Surrogate-model predictions

formula & functional & remark & result \\
\hline
Pb(001) on W-ended W2B(001) (CuAl2 structure) & estimated r2SCAN+rVV10 & this method has passed no lab check, and failed one on pairs that react & separation work 2.2 J/m^2 \\
P4/mmm FePt(001) on P63/mmc Nb2GaC(0001) & estimated r2SCAN+rVV10 & - & ideal work of separation (W$_{sep}$) 5.8 J/m^2 \\
FePt(001)/Zn(0001) interface & estimated r2SCAN+rVV10 & - & ideal work of separation (W$_{sep}$) 3.6 J/m^2 \\
I41/a ZrGeO4(112) on P-31m InSiTe3(0001) & estimated r2SCAN+rVV10 & - & ideal work of separation (W$_{sep}$) 0.4 J/m^2 \\
hexagonal La(0001)/Ta(110) interface & estimated r2SCAN+rVV10 & - & ideal work of separation (W$_{sep}$) 2.9 J/m^2 \\
Co$_{2}$B(211)/SrO(100) interface & estimated r2SCAN+rVV10 & this method failed a lab check: work of separation & ideal work of separation (W$_{sep}$) 1 J/m^2 \\
Pt$_{2}$Si$_{3}$(0001)/Ti$_{5}$Si$_{4}$(001) interface & estimated r2SCAN+rVV10 & - & ideal work of separation (W$_{sep}$) 3.5 J/m^2 \\
BaH$_{2}$(100)/InAs(111)A interface & estimated r2SCAN+rVV10 & - & ideal work of separation (W$_{sep}$) 1 J/m^2 \\
Bi(0001) in contact with FeB-type TiB(101) & estimated r2SCAN+rVV10 & this method has passed no lab check, and failed one on pairs that react & separation work 1.5 J/m^2 \\
LiTl(111)/monoclinic MoO$_{2}$(010) interface & estimated r2SCAN+rVV10 & - & ideal work of separation (W$_{sep}$) 1.4 J/m^2 \\
Mn$_{3}$Ga(001)/AuZn(111) interface & estimated r2SCAN+rVV10 & - & ideal work of separation (W$_{sep}$) 2.8 J/m^2 \\
Pd$_{3}$Sn(111)/Zr$_{3}$GeO$_{8}$(101) interface & estimated r2SCAN+rVV10 & this method failed a lab check: work of separation & ideal work of separation (W$_{sep}$) 1.2 J/m^2 \\